ML estimates for real and hypothetical materials (not calculations).

formula & symmetry & case & method & remark & ionization energy [eV] \\
\hline
KCuUTe$_3$ & Cmcm & (001) surface, from the bulk band edges & ML-DFT-HSE06 & - & 5.18 \\
Zn$_4$MgS$_5$ & I$\bar{4}$m2 & (001) surface, from the bulk band edges & ML-DFT-HSE06 & - & 6.48 \\
LiAgIn$_2$Te$_4$ & I$\bar{4}$2m & (110) surface, from the bulk band edges & ML-DFT-HSE06 & - & 5.72 \\
SmInO$_3$ & Cmm2 & (151) surface, from the bulk band edges & ML-DFT-r2SCAN & 4f levels left out & 6.04 \\
sodium sulfate (Na$_2$SO$_4$) & Fddd & (011) surface, from the bulk band edges & ML-DFT-HSE06 & - & 6.94 \\
MgZn7Po8 & F-43m & (100) surface, from the bulk band edges & ML-DFT-r2SCAN & - & 4.85 \\
CaSnWO$_6$ & P312 & (11$\bar{2}$0) surface, from the bulk band edges & ML-DFT-r2SCAN & - & 7.99 \\
LiAtO3 & P63 & (10-10) surface, from the bulk band edges & ML-DFT-HSE06 & - & 7.52 \\
NH$_4$LiSO$_4$·2H$_2$O & P2$_1$2$_1$2$_1$ & (001) surface, from the bulk band edges & ML-DFT-HSE06 & - & 7.96 \\
PtSe$_2$O$_5$ & C2/c & (100) surface, from the bulk band edges & ML-r²SCAN+rVV10 & - & 5.16 \\
Y$_3$PoO$_7$ & P$\bar{1}$ & (001) surface, from the bulk band edges & ML-DFT-r2SCAN & - & 4.63 \\
LiPr$_4$IrO$_8$ & P6$_3$/mmc & (20$\bar{2}$3) surface, from the bulk band edges & ML-DFT-r2SCAN & 4f levels left out & 3.83 \\
chalcopyrite zinc silicon nitride & - & (211) surface, from the bulk band edges & ML-DFT-r2SCAN & - & 6.62 \\
Y$_2$Zn$_2$GeO$_7$ & P$\bar{4}$2$_1$m & (101) surface, from the bulk band edges & ML-DFT-HSE06 & - & 7.20 \\
Rb$_2$MgBr$_4$ & Pnma & (100) surface, from the bulk band edges & ML-DFT-HSE06 & - & 6.91 \\
La2SbO5 & Pc & (010) surface, from the bulk band edges & ML-DFT-r2SCAN & - & 4.99 \\
CuBiO$_4$ & Pbam & (010) surface, from the bulk band edges & ML-DFT-HSE06 & - & 8.27 \\
K3TaSe4 & I-43m & (110) surface, from the bulk band edges & ML-r²SCAN+rVV10 & - & 4.24 \\
orthorhombic silver indium sulfide & - & (110) surface, from the bulk band edges & ML-DFT-r2SCAN & - & 6.09 \\
PbBiO(AsO$_4$) & P$\bar{1}$ & (010) surface, from the bulk band edges & ML-DFT-r2SCAN & - & 6.65 \\
NaInW2O8 & C2/c & (111) surface, from the bulk band edges & ML-DFT-r2SCAN & - & 7.99 \\
Sb2S3 & C2/m & (131) surface, from the bulk band edges & ML-r²SCAN+rVV10 & - & 5.54 \\
BaSrCu$_2$S$_3$ & Pnma & (010) surface, from the bulk band edges & ML-DFT-HSE06 & - & 4.11 \\
MnCrO4 & Cmcm & (110) surface, from the bulk band edges & ML-r²SCAN+U & - & 7.77 \\